Crystal, Symmetry, Case, Functional, Remark, (0/−1) CTL above the VBM [eV]
LiLa2O2(AsO4), P2/c, O on As's site, ML-HSE06 hybrid DFT, further charges may be stable, 2.51
K₂MgH₄, I4/mmm, Ni_Mg center, ML-HSE06 hybrid DFT, further charges may be stable, 3.50